Neural-network predictions for materials that may not exist.

At the ML model of a dielectric-dependent hybrid + spin-orbit coupling level, a β-Al1.25In0.5Ga0.25O3/β-(AlxGa1−x)2O3 (x = 0.375) heterostructure, strained to β-AlGaO3 (010) (remark: this method failed a lab check) shows a ΔEv (β-Al1.25In0.5Ga0.25O3 relative to β-Al0.75Ga1.25O3) of -0.11 eV. According to ML-DFT-r2SCAN, orthorhombic OSe2Zr6 (Pnnm, orthorhombic) has a bulk modulus B0 of 131 GPa. According to ML-r2SCAN+rVV10, Sr8Bi3SbTe2 (P1) has a CBM effective mass of 0.42 mₑ. At the ML-r2SCAN with HSE06's shift level, Hf4Se90Te6 glass (remark: a learned potential made the glass; this method failed a lab check) shows a predicted Tauc band gap of 1.29 eV.